Approximate values from a learned model for materials that may not exist:

Crystal	Symmetry	Theory	Bulk modulus B [GPa]
Sc3Cu8Zn	R3m	ML-DFT-r2SCAN	123
TaSbO4	Pbcn	ML-r2SCAN+U+rVV10	87
Sr4TcTe3	Cmmm	ML-r2SCAN+rVV10	35.2
Pt2Sc4N3	P-3m1	ML-DFT-PBEsol	191
ZrNb2	I4/mmm	ML-DFT-r2SCAN	133
W2S3F2	Cmmm	ML-r2SCAN+rVV10	56
MnSi3Ge5B12	Pnma	ML-DFT-r2SCAN	144
ZrAu2Al2	P-3m1	ML-DFT-r2SCAN	129
LaPdRu2Ga4	R-3m	ML-DFT-r2SCAN	122
Mg2Si2As3P	C2	ML-DFT-r2SCAN	69
Ge2Hf2WRe3	Pn-3m	ML-DFT-r2SCAN	241
LaLuTe2	R-3m	ML-r2SCAN+rVV10	66
BeO12	Fm-3m	ML-r2SCAN+rVV10	18.0
Hf26O49Se3	P1	ML-DFT-r2SCAN	190
CoCrC2	P-4m2	ML-DFT-PBEsol	314
Ca3In2Ti	P4/mmm	ML-DFT-r2SCAN	37.8